# ML estimates for materials that may not exist

La6Y2PSe3 (#12) was studied in ML-r²SCAN+rVV10, where its C44 equals 38 GPa.
IrBe5 (#38) was studied in ML-DFT-r2SCAN, where its C44 equals 136 GPa.
C12H10CoTc8 (#154) was studied in ML-r²SCAN+rVV10, where its C44 equals 102 GPa.
Within ML-DFT-r2SCAN, Cs2CdV2O6I2 (#8) is found to have a C44 of 11 GPa.
ordered Hf3NiMo0.5W1.5 (#10) was studied in ML-DFT-r2SCAN, where its C44 equals 66 GPa.
KPtPaTe3 (#63) was studied in ML-r²SCAN+rVV10, where its C44 equals 9 GPa.
Al5As3S3 (#186) was studied in ML-DFT-r2SCAN, where its C44 equals 29 GPa.
Within ML-DFT-r2SCAN, TaNi2IrRu3 (#8) is found to have a C44 of 157 GPa.
Mg2Ag4GaSn (#123) was studied in ML-DFT-r2SCAN, where its C44 equals 42 GPa.
Ba4Tb2In3Ga4Au2C2 (#123) was studied in ML-DFT-r2SCAN, where its C44 equals 22 GPa.
Within ML-DFT-r2SCAN, Sc4Cu2PdGa (#166) is found to have a C44 of 39 GPa.
Within ML-DFT-r2SCAN, Pt9Zn2Ga (#123) is found to have a C44 of 99 GPa.